Surrogate-model predictions

- TiAl3(112) [I4/mmm]/SmRh(110) [Pm-3m] interface: ML-r2SCAN+rVV10 work of interfacial separation 2.88 J/m2
- MgO(100) [Fm-3m]/SrS2(001) [I4/mcm] interface: ML-r2SCAN+rVV10 work of interfacial separation 0.32 J/m2
- Au(111) [Fm-3m]/Ag2SO4(001) [Fddd] interface: ML-r2SCAN+rVV10 (remark: this method failed a lab check: work of separation) work of interfacial separation 0.98 J/m2
- Pnma TiB(101) on P63/mmc Os(10-10): ML-r2SCAN+rVV10 work of interfacial separation 5.26 J/m2
- P21/m MoTe2(001) on Pm-3m NdZn(100): ML-r2SCAN+rVV10 work of interfacial separation 1.64 J/m2
- Ni(111) [Fm-3m]/PtCoO2(0001) [R-3m] interface: ML-r2SCAN+rVV10 work of interfacial separation 5.63 J/m2
- I41md TaP(103) on Fm-3m Cu(100): ML-r2SCAN+rVV10 work of interfacial separation 2.88 J/m2
- R-3m B13C2(0001) on Cm ScAl3N4(010) [wurtzite (11-20)]: ML-r2SCAN+rVV10 (remark: this method failed a lab check: work of separation) work of interfacial separation 3.48 J/m2
- LaRh(010) [Cmcm]/MgAu(110) [Pm-3m] interface: ML-r2SCAN+rVV10 work of interfacial separation 1.57 J/m2
- WSi2(110) [I4/mmm]/Au(110) [Fm-3m] interface: ML-r2SCAN+rVV10 work of interfacial separation 2.71 J/m2
- Pm-3m HoMg(100) on Fm-3m MgO(100): ML-r2SCAN+rVV10 (remark: this method failed a lab check: work of separation) work of interfacial separation 0.87 J/m2
- CuZn(110) on B-ended Mo2B(001) (CuAl2 structure): ML-r2SCAN+rVV10 (remark: this method has passed no lab check, and failed one on pairs that react) work of separation (WoS) 3.16 J/m2
- Ba(110) on a zircon-structured ZrSiO4(100) substrate: ML-r2SCAN+rVV10 (remark: this method failed a lab check: a work of adhesion's change between two substrates) work of separation (WoS) 0.99 J/m2
- Ti4O5(101) [I4/m]/Cu3TaTe4(110) [P-43m] interface: ML-r2SCAN+rVV10 (remark: this method failed a lab check: work of separation) work of interfacial separation 1.61 J/m2
- P-3m1 Co2AlSi2(0001) on Fd-3m YNi2(111): ML-r2SCAN+rVV10 work of interfacial separation 3.39 J/m2
- PtCoO2(0001) [R-3m]/GaF3(10-14) [R-3c] interface: ML-r2SCAN+rVV10 (remark: this method failed a lab check: work of separation) work of interfacial separation 2.26 J/m2
- WB(001) [I41/amd]/CoF2(101) [P42/mnm] interface: ML-r2SCAN+rVV10 (remark: this method failed a lab check: work of separation) work of interfacial separation 1.25 J/m2
- Ho(0001) [P63/mmc]/ScRh3(111) [Pm-3m] interface: ML-r2SCAN+rVV10 work of interfacial separation 3.89 J/m2
- PdGe(111) [Pnma]/Rh(100) [Fm-3m] interface: ML-r2SCAN+rVV10 work of interfacial separation 4.09 J/m2
- La(111) on a Ti-terminated 211 MAX-structured Ti2AlN(0001) substrate: ML-r2SCAN+rVV10 (remark: this method has passed no lab check, and failed one on pairs that react) work of separation (WoS) 2.9 J/m2
- Cs(100) [Im-3m]/TiO(20-1) [C2/m] interface: ML-r2SCAN+rVV10 work of interfacial separation 0.63 J/m2
- I4/mmm BaO2(001) on Pm-3m BaSnO3(100): ML-r2SCAN+rVV10 work of interfacial separation 0.77 J/m2
- InTe(110) [Fm-3m]/CeO2(110) [Fm-3m] interface: ML-r2SCAN+rVV10 (remark: this method failed a lab check: work of separation) work of interfacial separation 0.72 J/m2
- NaI(100) [Fm-3m]/KO(110) [Cmce] interface: ML-r2SCAN+rVV10 work of interfacial separation 0.35 J/m2